A fitted model's guesses for real and hypothetical materials (not first-principles results):

formula  space group  functional  estimated band gap [eV]
InGaSe  R-3m  ML-hybrid DFT (HSE06)  0.0
Na4GeNb2TeO12  C2, monoclinic  ML-hybrid DFT (HSE06)  4.3
K5U2Ni6O15  P1, triclinic  ML-PBE0  3.2
C8H5AsSe5  P21  ML-hybrid DFT (HSE06)  2.2
Ta12O10  P2_1/c, monoclinic  ML-HSE06+D3  0.0
Ca(BrO3)2·H2O  C2/c, monoclinic  ML-hybrid DFT (HSE06)  6.1
Ta6Nb9Te5Br15F20  P2_1/c, monoclinic  ML-hybrid DFT (HSE06)  1.4
Sr6La14Sn3Bi9N7  Imm2, orthorhombic  ML-hybrid DFT (HSE06)  0.0
Na7Nb2O9  P-1, triclinic  ML-hybrid DFT (HSE06)  3.2
C18H18Te2  P-1, triclinic  ML-hybrid DFT (HSE06)  2.8
GaTiV2O6  R3, rhombohedral  ML-hybrid DFT (HSE06)  1.4
LaTi2O5F  Pnma, orthorhombic  ML-hybrid DFT (HSE06)  4.5
Al2Si2O7  P2_1/c, monoclinic  ML-hybrid DFT (HSE06)  7.2
RbRhSe2  R-3m, rhombohedral  ML-hybrid DFT (HSE06)  1.6
Sc4SBr6  Pbam  ML-hybrid DFT (HSE06)  0.0
TaSe5  Cmcm, orthorhombic  ML-hybrid DFT (HSE06)  0.0
Ga8Se  I4/mmm, tetragonal  ML-hybrid DFT (HSE06)  0.0
C15H9Cl2NO3  P-1  ML-hybrid DFT (HSE06)  3.2
MoAs7PRu7Se8  P2_1, monoclinic  ML-G0W0 with spin-orbit coupling  0.9
Rb2AgLuCl6  Fm-3m  ML-hybrid DFT (HSE06)  5.1
Ag3OF2  Pnma, orthorhombic  ML-hybrid DFT (HSE06)  0.1
La2Mn4Sb48P21N3  R-3  ML-hybrid DFT (HSE06)  0.2
SnFeNpO6  P-31c, trigonal  ML-hybrid DFT (HSE06)  2.5
AgGa4Se7  Pmn2_1, orthorhombic  ML-hybrid DFT (HSE06)  0.0
LiAsSeS  Pm, monoclinic  ML-DD-RSH-CAM with spin-orbit coupling  0.7
RbAgSn2  Pmmm, orthorhombic  ML-hybrid DFT (HSE06)  0.0
KSnICl4  Imma, orthorhombic  ML-HSEsol  2.4
Li2YMg5CuP10  Imm2, orthorhombic  ML-DD-r²SCANH with spin-orbit coupling  1.5
KSrInWO6  F-43m, cubic  ML-hybrid DFT (HSE06)  4.7
KPaCl6  C2/m  ML-hybrid DFT (HSE06)  4.2
MgBeCd4Se4S2  Cmc2_1, orthorhombic  ML-hybrid DFT (HSE06)  2.3
Hg3ZnS4  I-42m, tetragonal  ML-DD-r²SCANH with spin-orbit coupling  1.0